A tellurium-on-sulfur antisite defect (Te_{S}) in monoclinic ZnMg₆Te₅S₃ (C2) was studied in ML-r²SCAN+rVV10 with HSE06 band edges (remark: further charges may be stable), where its transition level below conduction band (+1/0) equals 2.34 eV.

A selenium vacancy (V_{Se}) in cubic copper tantalum niobium selenide (Cu₆TaNbSe₈) (F-43m) was studied in ML-DD-RSH-CAM (remark: further charges may be stable), where its transition level below conduction band (+1/0) equals 1.57 eV.

Within ML-DD-RSH-CAM, Ti on Al's site in InAlSb2 (P-4m2) (remark: further charges may be stable) is found to have a transition level below conduction band (+1/0) of 1.16 eV.

Al on Mg's site in Sr2MgAs2 (Cmc21) was studied in ML-HSE06 (remark: further charges may be stable), where its transition level below conduction band (+1/0) equals 0.00 eV.

Within ML-HSE06, a sulfur atom occupying an oxygen lattice site (S_{O}) in triclinic Ba₂P₂TeO₉ (P-1) (remark: further charges may be stable) is found to have a transition level below conduction band (+1/0) of 3.87 eV.

Within ML-DD-RSH-CAM, a chlorine atom occupying an oxygen lattice site (Cl_{O}) in hexagonal In₃PO₄ (P6₃) (remark: further charges may be stable) is found to have a transition level below conduction band (+1/0) of 0.52 eV.

An arsenic-on-vanadium antisite defect (As_{V}) in triclinic Ag₂VO₆As (P-1) was studied in ML-HSE06 (remark: further charges may be stable), where its transition level below conduction band (+1/0) equals 2.40 eV.

Within ML-r²SCAN with HSE06 band edges, a magnesium atom occupying a lithium lattice site (Mg_{Li}) in half-Heusler AlLiGe (remark: further charges may be stable) is found to have a transition level below conduction band (+1/0) of 0.01 eV.

Within ML-HSE06, a calcium atom occupying a sodium lattice site (Ca_{Na}) in orthorhombic sodium lanthanum gallium sulfide (NaLaGa₄S₈) (Fddd) (remark: further charges may be stable) is found to have a transition level below conduction band (+1/0) of 0.05 eV.

Interstitial Mn in ErBi2O4Cl (P4/mmm) was studied in ML-HSE06 (remark: further charges may be stable; 4f levels left out), where its transition level below conduction band (+1/0) equals 0.46 eV.

Within ML-r²SCAN with HSE06 band edges, europium replacing scandium in ScGa7N8 (Cm) (remark: further charges may be stable) is found to have a transition level below conduction band (+1/0) of 3.00 eV.

An erbium atom occupying a beryllium lattice site (Er_{Be}) in rhombohedral ordered BeSe₀.₂S₀.₈ (R3m) was studied in ML-HSE06 (remark: further charges may be stable; 4f levels left out), where its transition level below conduction band (+1/0) equals 0.35 eV.